Neural-network predictions for materials that may not exist:

Crystal & Space group & System & Theory & Remark & Result \\
\hline
In0.1875Al0.6875Ga0.125N/In0.25Al0.375Ga0.375N interface (substrate: AlN(0001)) & - & - & ML-HSE06 + spin-orbit coupling & this method failed a lab check & conduction band offset of In0.25Al0.375Ga0.375N with respect to In0.1875Al0.6875Ga0.125N -0.48 eV \\
PbLa2O4 & Fd-3m & interstitial Pb, in the growth that favours it most & ML-r2SCAN with HSE06 band edges & further charges may be stable & formation energy for E_F in the middle of the band gap 2.20 eV \\
NaBeScO3 & P3m1 & - & ML-r²SCAN & - & bulk elastic modulus 133 GPa \\
InAuSrTa6Cl18 & R3, #146 & - & ML-GW (G0W0@r2SCAN) & - & predicted band-gap energy 2.22 eV \\
Sr6Ir2In & Immm, #71 & - & ML-r²SCAN & - & formation energy from the elements -0.26 eV per atom \\
NaMgAuBi & F-43m, #216 & - & ML-HSE & - & predicted band-gap energy 0.00 eV \\
Cs2Pd3S4 & Fmmm, #69 & - & ML-r2SCAN+rVV10 & without LO-TO splitting & top zone-centre optical mode 350 cm^-1 \\
Ca3AsCl3 & Pm-3m, #221 & S at the As position (S_As) & ML-DD-RSH-CAM & further charges may be stable & (0/1+) defect level above the top of the valence band 3.39 eV \\
(001) BaAg2SiS4 surface & I222, #23 & from the bulk band edges & ML-HSE & - & VBM depth below vacuum 5.10 eV \\
amorphous As59Si31Ge10 & - & - & ML-r²SCAN & a learned potential made the glass & static dielectric constant ε_0 13.6 \\
(01-12) CoNi3As8 surface & R-3, #148 & - & an ML model of the study of adsorption in HSE06 (starting from r2SCAN's structures) & - & ΔE_N* (HSE06) 1.66 eV \\
La4GaBiN & Cmcm, #63 & - & ML-r2SCAN+rVV10 & - & formation energy from the elements -1.02 eV per atom \\
VPt/ZnO (000-1) contact & - & - & ML-r2SCAN with HSE06 band edges & this method failed a lab check & φ_Bn 0.25 eV \\
magnesium metal (Mg) & Fm-3m, #225 & dilute Se impurity & ML-r²SCAN & - & solution energy E_sol (elemental solute reference) -0.84 eV \\
La5Mg4 & P42/mnm, #136 & - & ML-r²SCAN & - & plasma energy 2.05 eV \\
Ni2MnS4 & Imma & - & ML-r²SCAN & - & formation energy from the elements -0.64 eV per atom \\